Compound, Symmetry, Functional, Result
CaPb(NO₃)₂, No. 2, ML-r2SCAN, density 4.76 g/cm³
KAgHfBr₆, No. 163, ML-r2SCAN+rVV10, density 4.54 g/cm³
Ca₂RuIrZn, No. 44, ML-r2SCAN, elastic constant (C12) 62 GPa
MgCu4Sn3, Immm, ML-r2SCAN, density 7.50 g/cm³
Sr₄GeSi, No. 166, ML-r2SCAN, hole mass (in the ab plane) 2.17 m_e
HfAl₂Si, No. 119, ML-r2SCAN, elastic constant (C11) 232 GPa
Ti₁₂Al₁₀Sb₅W₃O₆, No. 38, ML-r2SCAN, states at Fermi level 0.419 per eV per atom
Fe₄Co₉Ni₃, No. 25, ML-r2SCAN, interband ε2 (1 eV) 25.0
Mg4Mo3W3O16, P63mc, ML-r2SCAN+U and HSE06, highest polar longitudinal frequency 840 cm-1
Li₂SrPuBr₈, No. 19, ML-r2SCAN+rVV10 shifted to the HSE06 gap, direct absorption at 589 nm 3.5 per μm
CaLa2N2, Immm, ML-r2SCAN, reflectance (450 nm) 22.4 %
Zr₂Pd₃P₃, No. 62, ML-r2SCAN, net moment 0.000 μB per atom